A fitted model's guesses for real and hypothetical materials (not first-principles results)

[ML-r²SCAN+rVV10] tetragonal WSi2(001)/orthorhombic GeS(100) (remark: this method failed a lab check): work of separation = 1.0 J m⁻²
[ML-r²SCAN+rVV10] monoclinic ZrTe3(001)/rhombohedral CaPdF6(01-12) (remark: this method failed a lab check): work of separation = 0.3 J m⁻²
[ML-r²SCAN+rVV10] rhombohedral Ti5Al2C3(0001)/hexagonal ZnO(0001)B, coincidence cell 3 (remark: this method failed a lab check): work of separation = 4.5 J m⁻²
[ML-r²SCAN+rVV10] cubic RuAl(100)/β-TeO3(01-12) (remark: this method failed a lab check): work of separation = 4.6 J m⁻²
[ML-r²SCAN+rVV10] tetragonal Ca4As2O(001)/rhombohedral TlSbTe2(10-14) (remark: this method failed a lab check): work of separation = 0.7 J m⁻²
[ML-r²SCAN+rVV10] I4/mmm WSi2(001) on R-3m YOF(0001) (remark: this method failed a lab check): work of separation = 0.5 J m⁻²
[ML-r²SCAN+rVV10] Fm-3m Ag(110) on F-43m TaRuSb(100) (remark: this method failed a lab check): work of separation = 2.2 J m⁻²
[ML-r²SCAN+rVV10] rhombohedral ZnTiO3(10-14)/cubic Si(100) (remark: this method failed a lab check): work of separation = 1.5 J m⁻²
[ML-r²SCAN+rVV10] matlockite-type PbBrF(001)/orthorhombic LaYO3(100) (remark: this method failed a lab check): work of separation = 0.7 J m⁻²
[ML-r²SCAN+rVV10] R-3c TeO3(01-12) on Pnma BaI2(001) (remark: this method failed a lab check): work of separation = 1.1 J m⁻²
[ML-r²SCAN+rVV10] cubic ScAl3(111)/hexagonal Hf(10-10) (remark: this method failed a lab check): work of separation = 3.3 J m⁻²
[ML-r²SCAN+rVV10] fcc Cu(111)/trigonal Co2AlSi2(0001), coincidence cell 2 (remark: this method failed a lab check): work of separation = 3.1 J m⁻²
[ML-r²SCAN+rVV10] body-centered tetragonal In(101)/cubic RuAl(110), coincidence cell 2 (remark: this method failed a lab check): work of separation = 2.6 J m⁻²
[ML-r²SCAN+rVV10] cubic C(100)/tetragonal MnGa(001) (remark: this method failed a lab check): work of separation = 5.0 J m⁻²
[ML-r²SCAN+rVV10] tetragonal Ba4As2O(110)/orthorhombic CuSbS2(001) (remark: this method failed a lab check): work of separation = 0.9 J m⁻²
[ML-r²SCAN+rVV10] Im-3m Mo(110) on Pm-3m SrTl(111) (remark: this method failed a lab check): work of separation = 2.4 J m⁻²
[ML-r²SCAN+rVV10] A15 Cr3Si(110)/cubic C(110) (remark: this method failed a lab check): work of separation = 5.7 J m⁻²
[ML-r²SCAN+rVV10] P42/mnm RuO2(110) on I4/mmm Na4OI2(001), fit 2 (remark: this method failed a lab check): work of separation = 0.5 J m⁻²
[ML-r²SCAN+rVV10] cubic Li2Se(110)/trirutile MgSb2O6(100) (remark: this method failed a lab check): work of separation = 1.3 J m⁻²
[ML-r²SCAN+rVV10] cubic ScN(100)/orthorhombic LiC(011) (remark: this method failed a lab check): work of separation = 0.7 J m⁻²
[ML-r²SCAN+rVV10] monoclinic HfS3(001)/orthorhombic ScAlN2(110) [wurtzite (10-10)] (remark: this method failed a lab check): work of separation = 0.6 J m⁻²
[ML-r²SCAN+rVV10] rhombohedral RbNdS2(10-14)/wurtzite-derived Zn2PN3(100) (remark: this method failed a lab check): work of separation = 0.8 J m⁻²
[ML-r²SCAN+rVV10] fcc Cu(111)/orthorhombic Ta3N5(001) (remark: this method failed a lab check): work of separation = 1.7 J m⁻²
[ML-r²SCAN+rVV10] α-Pt2Si(100)/tetragonal SrAu2O4(100) (remark: this method failed a lab check): work of separation = 3.0 J m⁻²